# Machine-learning estimates for real and hypothetical materials (not simulated directly)

Calculations on (Al2O3)0.417(SiO2)0.425(Ta2O5)0.157 glass with an ML model of a learned potential yield a density of 3.76 g/cm³. Calculations on amorphous Ge95La5 oxide with an ML model of a learned potential yield a density of 3.33 g/cm³. With an ML model of a learned potential, we obtain for Si0.8Al0.12Ta0.08O1.49N0.327 glass a density of 2.91 g/cm³. With an ML model of a learned potential, we obtain for Si0.51Al0.39Y0.05Ti0.05O1.124N0.437 glass a density of 2.90 g/cm³.